Surrogate-model predictions

HfO2 (P21/c), Cd migration by the interstitial mechanism, monoclinic, charge 0 | estimated DFT-HSE06 | migration barrier: 2.17 eV
zinc-blende GaAs (F-43m), interstitial Cu next to interstitial Mn | estimated DFT-HSE06 | E_bind (isolated defects minus complex) for Cuᵢ• + Mnᵢ× ⇌ (Cuᵢ-Mnᵢ)•: 0.37 eV